| crystal | symmetry | functional | shear elastic modulus [GPa] |
|---|---|---|---|
| trigonal SrHAs | P-3m1, No. 164 | ML-r2SCAN meta-GGA | 24.0 |